To the reader: each result here is what a machine-learned model estimates the named functional would give, not a calculation or measurement. Some random noise has been added.

According to surrogate r2SCAN, the relaxed work of adhesion for Pb(001) deposited over N at a dose of 1.2e15 cm^-2 on Pd2Si(10-11) (Fe2P structure) (remark: not checked against measurements) equals 0.1 J/m².
The predicted interface segregation energy (lowest-energy interface site minus semiconductor bulk site) for one As atom in place of a host Si atom sitting between the Er3Si5 film and the Si(110) surface (remark: an idealized interface), using surrogate r2SCAN, is -2.3 eV.
The short answer is that the surrogate r2SCAN+rVV10 separation energy per unit area (after relaxation, impurity kept on the side that minimizes the energy) for an overlayer of Ta(110) on ZrO2-ended cubic perovskite-type BaZrO3(001) with Cl at a coverage of 0.44 ML at the buried interface (remark: this method failed a lab check: a work of adhesion's change between two substrates) is 0.23 J/m².
For reference, the surrogate HSE06 pair binding energy for one Zn atom in an interstitial position as a nearest neighbour of vanadium at an interstitial site in SiGe (remark: all defects neutral) is 1.17 eV.
Note that the surrogate r2SCAN minimum segregation energy (interface minus semiconductor interior, at the most favourable site) for Sb substituting for Ge sitting between the ZrGe2 film and the Ge(111) surface (remark: an idealized interface) is -1.3 eV.
For the 1NN complex of an interstitial Sc atom with one S atom in place of a host O atom in Al2O3 (C2/m), surrogate HSE06 gives the pair stabilization energy (energy saved by combining two neutral defects into a neutral complex) as about -1.2 eV.
In the surrogate HSE06 description of an interstitial Mn atom in the first coordination shell of one Hf atom in an interstitial position in La2O3 (P-3m1) (remark: all defects neutral), the pairwise binding energy is 1.19 eV.
For the work of adhesion (energy per area to part the interface into relaxed surfaces, leaving the impurity where the energy is lower) for the Bi(0001)/rock salt-type VC(001) interface with 1.83 ML of S (remark: this method has passed no lab check, and failed one on pairs that react), the surrogate r2SCAN+rVV10 value is 0.6 J/m².
Surrogate r2SCAN puts the work of separation (relaxed separated slabs minus the joined interface, per unit area, with the impurity on its preferred side) for Ca(001) on ReB2(11-20) (rhenium diboride structure) with 2.7e14 Cl atoms per square centimetre trapped beneath the film (remark: not checked against measurements) at about 2.12 J/m².
Applied to the complex formed when a single O interstitial joins a cluster of one Be substituted next to a vacancy in germanium, surrogate HSE06 gives the capture energy (drop in energy on adding one neutral interstitial to the neutral cluster) as 2.5 eV.
